Estimates from a network trained on simulations for real and hypothetical materials (not first-principles results):

[ML-r2SCAN+rVV10] PbF2 (111) covered by Pt (111) (remark: this method failed a lab check): equilibrium contact angle = 128 °
[ML-r2SCAN+rVV10] Ti-terminated PbTiO3 (100) covered by Sc (0001) (remark: this method failed a lab check): equilibrium contact angle = 16 °
[ML-r2SCAN+rVV10] MgF2 (101) covered by Cu (001) (remark: this method failed a lab check): equilibrium contact angle = 137 °
[ML-r2SCAN+rVV10] NiAl(110) on PtSi(111) (MnP structure) (remark: this method failed a lab check): equilibrium contact angle = 71 °
[ML-r2SCAN+rVV10] VSi2 (0001) covered by Ir (001) (remark: this method failed a lab check): equilibrium contact angle = 50 °
[ML-r2SCAN+rVV10] YF3 (010) covered by Pb (001) (remark: this method failed a lab check): equilibrium contact angle = 118 °
[ML-r2SCAN+rVV10] Cu(001) on BeO(10−10) (wurtzite structure) (remark: this method failed a lab check): equilibrium contact angle = 130 °
[ML-r2SCAN+rVV10] ScPO4 (100) covered by Pb (001) (remark: this method failed a lab check): equilibrium contact angle = 104 °
[ML-r2SCAN+rVV10] Bi(0001) on PtCoO2(01−12) (delafossite structure) (remark: this method failed a lab check): equilibrium contact angle = 0 °
[ML-r2SCAN+rVV10] Li2O (110) covered by CuPd (110) (remark: this method failed a lab check): equilibrium contact angle = 109 °
[ML-r2SCAN+rVV10] ZnWO4 (010) covered by Au (111) (remark: this method failed a lab check): equilibrium contact angle = 121 °
[ML-r2SCAN+rVV10] graphite-type C (0001) covered by W (110) (remark: this method failed a lab check): equilibrium contact angle = 143 °
[ML-r2SCAN+rVV10] Mo2N (001) covered by Nb (110) (remark: this method failed a lab check): equilibrium contact angle = 42 °
[ML-r2SCAN+rVV10] Sn(100) on TiAl-ended Ti3AlN(001) (antiperovskite structure) (remark: this method failed a lab check): equilibrium contact angle = 0 °
[ML-r2SCAN+rVV10] Al-terminated Ti2AlC (0001) covered by Rh (001) (remark: this method failed a lab check): equilibrium contact angle = 38 °
[ML-r2SCAN+rVV10] SrO (001) covered by Cu (001) (remark: this method failed a lab check): equilibrium contact angle = 123 °